ML-DFT-r2SCAN predicts that the Co host with Pd solute at T = 900 K has a grain boundary segregation free energy of -0.3 eV. ML-DFT-r2SCAN predicts that Br in Co at 400 K has a grain boundary segregation free energy of -1.3 eV. ML-DFT-r2SCAN predicts that Tc in Pt at 850 K has a grain boundary segregation free energy of 0.0 eV. ML-DFT-r2SCAN gives the Cu host with Li solute at T = 650 K a grain boundary segregation free energy of -0.2 eV. ML-DFT-r2SCAN predicts that Cd in Cu at 900 K has a grain boundary segregation free energy of -0.5 eV. ML-DFT-r2SCAN gives the W host with K solute at T = 650 K a grain boundary segregation free energy of -2.7 eV. ML-DFT-r2SCAN gives the Rh host with Sr solute at T = 600 K a grain boundary segregation free energy of -1.8 eV. ML-DFT-r2SCAN predicts that the Pt host with Au solute at T = 450 K has a grain boundary segregation free energy of -0.2 eV. ML-DFT-r2SCAN gives the Co host with Zr solute at T = 750 K a grain boundary segregation free energy of -1.0 eV. ML-DFT-r2SCAN predicts that the Cu host with Mg solute at T = 900 K has a grain boundary segregation free energy of -0.4 eV. ML-DFT-r2SCAN predicts that the Ir host with O solute at T = 650 K has a grain boundary segregation free energy of -1.4 eV. ML-DFT-r2SCAN gives the Ag host with Br solute at T = 600 K a grain boundary segregation free energy of -0.5 eV. ML-DFT-r2SCAN gives Mn in W at 700 K a grain boundary segregation free energy of -0.6 eV. ML-DFT-r2SCAN gives the Ru host with Sb solute at T = 800 K a grain boundary segregation free energy of -0.8 eV. ML-DFT-r2SCAN predicts that the Ta host with Re solute at T = 900 K has a grain boundary segregation free energy of -0.1 eV. ML-DFT-r2SCAN predicts that Zn in Ag at 400 K has a grain boundary segregation free energy of -0.1 eV.